Machine-learning estimates, not calculations

Calculations on hexagonal NbB2 (0001) on a cubic TiIr3 (100) substrate with ML-r2SCAN+rVV10 yield a work of interfacial separation of 6.79 J/m^2.

Calculations on trigonal GaPO4 (10-10) on a hexagonal MoS2 (0001) substrate with ML-r2SCAN+rVV10 yield a work of interfacial separation of 0.21 J/m^2.

With ML-r2SCAN+rVV10, we obtain for Pnma Ir3Si4(100) on P63/mmc AlTi4N3(0001) a work of interfacial separation of 4.61 J/m^2.

With ML-r2SCAN+rVV10, we obtain for I-4 Ni3P(110) on Pm-3m ScPd3(100) a work of interfacial separation of 3.25 J/m^2.

Calculations on trigonal SiTe2 (01-11) on a fluorite-type PtIn2 (110) substrate with ML-r2SCAN+rVV10 yield a work of interfacial separation of 1.04 J/m^2.

Calculations on cubic LaSe (100) on a cubic YbHg (110) substrate with ML-r2SCAN+rVV10 yield a work of interfacial separation of 1.23 J/m^2.

With ML-r2SCAN+rVV10, we obtain for Ni(001) on N-ended Ta2N(0001) (ε-Fe2N structure) (remark: this method has passed no lab check, and failed one on pairs that react) a work of separation (WoS) of 3.25 J/m^2.

Calculations on L12 VRh3 (111) on a tetragonal TiAl3 (101) substrate with ML-r2SCAN+rVV10 yield a work of interfacial separation of 4.43 J/m^2.

With ML-r2SCAN+rVV10, we obtain for a Hf (0001) coating on MoSi2 (101) (remark: this method has passed no lab check, and failed one on pairs that react) a work of separation (WoS) of 4.19 J/m^2.

Calculations on P-4m2 InGaP2(100) [zincblende (110)] on P-4m2 Si3Ge(112) [diamond structure (110)] with ML-r2SCAN+rVV10 yield a work of interfacial separation of 2.65 J/m^2.

With ML-r2SCAN+rVV10, we obtain for P63/mmc AuSn(10-11) on Fm-3m SrTe(100) (remark: this method failed a lab check: work of separation) a work of interfacial separation of 0.8 J/m^2.

With ML-r2SCAN+rVV10, we obtain for trigonal Ta2C (0001) on a cubic GaAs (111)B substrate (remark: this method failed a lab check: work of separation) a work of interfacial separation of 3.35 J/m^2.

With ML-r2SCAN+rVV10, we obtain for hexagonal Ti (0001) on a cubic Ge (111) substrate (remark: this method failed a lab check: work of separation) a work of interfacial separation of 3.22 J/m^2.

With ML-r2SCAN+rVV10, we obtain for tetragonal Zr2Ni (110) on a hexagonal Ho (0001) substrate a work of interfacial separation of 3.13 J/m^2.

With ML-r2SCAN+rVV10, we obtain for Fm-3m Pt(111) on I4/mmm Na4OI2(001) (remark: this method failed a lab check: work of separation) a work of interfacial separation of 0.7 J/m^2.

Calculations on P6/mmm BaAg5(11-21) on Fm-3m Ag(111) with ML-r2SCAN+rVV10 yield a work of interfacial separation of 1.78 J/m^2.

Calculations on hexagonal WN (0001) on an orthorhombic Cs2P3 (001) substrate with ML-r2SCAN+rVV10 (remark: this method failed a lab check: work of separation) yield a work of interfacial separation of 1.01 J/m^2.

With ML-r2SCAN+rVV10, we obtain for cubic Cs2SnCl6 (111) on an α-CdP2 (100) substrate a work of interfacial separation of 0.26 J/m^2.

Calculations on hexagonal WC (11-20) on a tetragonal CsAgO (110) substrate with ML-r2SCAN+rVV10 (remark: this method failed a lab check: work of separation) yield a work of interfacial separation of 1.18 J/m^2.

Calculations on hexagonal MoC (10-11) on a tetragonal TiAl3 (101) substrate with ML-r2SCAN+rVV10 yield a work of interfacial separation of 3.54 J/m^2.

With ML-r2SCAN+rVV10, we obtain for Pm-3m PdCu3(100) on Fm-3m VH2(111) a work of interfacial separation of 2.71 J/m^2.

With ML-r2SCAN+rVV10, we obtain for trigonal Ti6O (0001) on a tetragonal FePt (001) substrate a work of interfacial separation of 5.72 J/m^2.

Calculations on R-3 TiNb3O6(10-11) on R-3m SrCN2(01-12) with ML-r2SCAN+rVV10 yield a work of interfacial separation of 1.51 J/m^2.

With ML-r2SCAN+rVV10, we obtain for B2 VTc (110) on a β-PbF2 (110) substrate (remark: this method failed a lab check: work of separation) a work of interfacial separation of 1.28 J/m^2.

With ML-r2SCAN+rVV10, we obtain for cubic TiIr3 (100) on a fcc Al (110) substrate a work of interfacial separation of 5.72 J/m^2.

Calculations on rock-salt NdSb (100) on an orthorhombic Ag2SiO3 (001) substrate with ML-r2SCAN+rVV10 (remark: this method failed a lab check: work of separation) yield a work of interfacial separation of 1.97 J/m^2.

With ML-r2SCAN+rVV10, we obtain for orthorhombic FeAl6 (001) on a cubic GeTe (111) substrate (remark: this method failed a lab check: work of separation) a work of interfacial separation of 1.43 J/m^2.

Calculations on cubic LaCd (110) on an orthorhombic PtGe2 (101) substrate with ML-r2SCAN+rVV10 yield a work of interfacial separation of 2.44 J/m^2.

Calculations on Fd-3m ZrW2(111) on I4/mcm V5Si3(101) with ML-r2SCAN+rVV10 yield a work of interfacial separation of 5.52 J/m^2.

With ML-r2SCAN+rVV10, we obtain for tetragonal CrO2 (110) on a hexagonal Zn (0001) substrate a work of interfacial separation of 1.48 J/m^2.

With ML-r2SCAN+rVV10, we obtain for C2/c MgGeO3(11-1) on Fm-3m HgF2(111) a work of interfacial separation of 1.29 J/m^2.

Calculations on Im-3m Mo(100) on Cmcm Pd3S(110) with ML-r2SCAN+rVV10 yield a work of interfacial separation of 4.36 J/m^2.